# Machine-learning estimates

When the (100) surface of Y3InSe3S3 (Cmc2_1, orthorhombic) (from the bulk band edges) is calculated with ML-DFT-HSE06, the ionization potential (IP) is 6.0 eV. When the Zr3Ir–H-terminated diamond(110) interface is calculated with ML-DFT-r2SCAN, the interfacial energy per unit area (γ_int) is 0.8 J m⁻². When Fd-3m Lu2Ti2O7(110) on Pnma GdAlO3(001) is calculated with ML-r2SCAN+rVV10 with HSE06 band edges (remark: 4f levels left out), the band offset VBM(Lu2Ti2O7) − VBM(GdAlO3) is -0.2 eV. When Rb2CuBr5 (P-6m2, hexagonal) is calculated with ML-r2SCAN+rVV10, the CBM effective mass is 1.0 m₀.